Machine-learning estimates, not calculations

ML-estimated r2SCAN+rVV10 run on Fe3O4(100) [Fd-3m]/AlInAs2(001) [P-4m2] [zincblende (100)] interface (remark: this method failed a lab check: work of separation) finished: interfacial work of separation = 1.1 J m⁻²
ML-estimated r2SCAN+rVV10 run on PbS(100) [Fm-3m]/Ba2MgWO6(100) [Fm-3m] interface finished: interfacial work of separation = 1.2 J m⁻²
ML-estimated r2SCAN+rVV10 run on Zr2Ni(211) [I4/mcm]/In(110) [I4/mmm] interface finished: interfacial work of separation = 3 J m⁻²
ML-estimated r2SCAN+rVV10 run on P6/mmm YB2(10-11) on P21/m Ir4Si5(001) finished: interfacial work of separation = 3.2 J m⁻²
ML-estimated r2SCAN+rVV10 run on Pm-3m YZn(100) on P63/mmc Cr2AlC(0001) finished: interfacial work of separation = 3.8 J m⁻²
ML-estimated r2SCAN+rVV10 run on Pd4Se(001) [P-421c]/PrCd(100) [Pm-3m] interface finished: interfacial work of separation = 4.1 J m⁻²
ML-estimated r2SCAN+rVV10 run on Pr2O3(0001) [P-3m1]/SiO2(10-11) [P3221] interface finished: interfacial work of separation = 2.5 J m⁻²
ML-estimated r2SCAN+rVV10 run on CoGe2(201) [Cmce]/Rh(110) [Fm-3m] interface finished: interfacial work of separation = 4.1 J m⁻²
ML-estimated r2SCAN+rVV10 run on Pt(111) [Fm-3m]/In2Ge2O7(010) [C2/m] interface (remark: this method failed a lab check: work of separation) finished: interfacial work of separation = 1.5 J m⁻²
ML-estimated r2SCAN+rVV10 run on RhSi(110) [P213]/BAs(110) [F-43m] interface (remark: this method failed a lab check: work of separation) finished: interfacial work of separation = 2.1 J m⁻²
ML-estimated r2SCAN+rVV10 run on Pt(001) on Mo2C(110) (ζ-Fe2N structure) (remark: this method has passed no lab check, and failed one on pairs that react) finished: interfacial work of separation = 4.7 J m⁻²
ML-estimated r2SCAN+rVV10 run on ZrTe2(0001) [P-3m1]/FeCo(110) [Pm-3m] interface finished: interfacial work of separation = 1.3 J m⁻²
ML-estimated r2SCAN+rVV10 run on Pm-3m HoHg(100) on R-3c LaAlO3(10-14) (remark: this method failed a lab check: work of separation) finished: interfacial work of separation = 2.2 J m⁻²
ML-estimated r2SCAN+rVV10 run on TiSi(001) [Pnma]/RuAl(111) [Pm-3m] interface finished: interfacial work of separation = 5.1 J m⁻²
ML-estimated r2SCAN+rVV10 run on C2/c Pd5B2(100) on Fm-3m CeO2(110) (remark: this method failed a lab check: work of separation) finished: interfacial work of separation = 1.4 J m⁻²
ML-estimated r2SCAN+rVV10 run on In(101) on a fluorite-structured CdF2(111) substrate (remark: this method failed a lab check: a work of adhesion's change between two substrates) finished: interfacial work of separation = 0.6 J m⁻²
ML-estimated r2SCAN+rVV10 run on TiSi2(001) [Cmcm]/AcH2(110) [Fm-3m] interface finished: interfacial work of separation = 1.3 J m⁻²
ML-estimated r2SCAN+rVV10 run on I4/mmm TiGa3(101) on I4/mcm W2B(211) finished: interfacial work of separation = 4 J m⁻²
ML-estimated r2SCAN+rVV10 run on Ta3B2(100) [P4/mbm]/YNiBi(100) [F-43m] interface (remark: this method failed a lab check: work of separation) finished: interfacial work of separation = 3.4 J m⁻²
ML-estimated r2SCAN+rVV10 run on InAs(110) [F-43m]/Sr2SnS4(100) [Ama2] interface finished: interfacial work of separation = 0.5 J m⁻²
ML-estimated r2SCAN+rVV10 run on P63/mmc TiSe(10-10) on Pm-3m FeNi3(110) finished: interfacial work of separation = 2.9 J m⁻²
ML-estimated r2SCAN+rVV10 run on BaCu2Se2(001) [Pnma]/RbO(013) [Immm] interface finished: interfacial work of separation = 0.6 J m⁻²
ML-estimated r2SCAN+rVV10 run on FeAs2(010) [Pnnm]/ZnS(111)A [F-43m] interface finished: interfacial work of separation = 0.8 J m⁻²
ML-estimated r2SCAN+rVV10 run on PdTe(0001) [P63/mmc]/Cd2GeAs4(100) [Pnma] interface (remark: this method failed a lab check: work of separation) finished: interfacial work of separation = 1.3 J m⁻²
ML-estimated r2SCAN+rVV10 run on Cd(0001) [P63/mmc]/Ag(111) [Fm-3m] interface finished: interfacial work of separation = 1.7 J m⁻²
ML-estimated r2SCAN+rVV10 run on I4/m Ti5Se4(100) on P63/mmc Os(0001) finished: interfacial work of separation = 2.6 J m⁻²
ML-estimated r2SCAN+rVV10 run on Pt3Ge(101) [I4/mcm]/CuTe(001) [Pmmn] interface finished: interfacial work of separation = 0.9 J m⁻²
ML-estimated r2SCAN+rVV10 run on P2/c InNbO4(010) on Fd-3m C(100) finished: interfacial work of separation = 2.4 J m⁻²
ML-estimated r2SCAN+rVV10 run on TiAl(110) [P4/mmm]/Cu6Sn5(110) [C2/c] interface finished: interfacial work of separation = 2.7 J m⁻²
ML-estimated r2SCAN+rVV10 run on MgAu(100) [Pm-3m]/Pt(110) [Fm-3m] interface finished: interfacial work of separation = 4 J m⁻²
ML-estimated r2SCAN+rVV10 run on P4/mbm Hf3Si2(100) on Pm-3n Mo3Ge(110) finished: interfacial work of separation = 4.5 J m⁻²
ML-estimated r2SCAN+rVV10 run on Ta2B(001) [I4/mcm]/CsPbBr3(010) [Pnma] interface (remark: this method failed a lab check: work of separation) finished: interfacial work of separation = 1.6 J m⁻²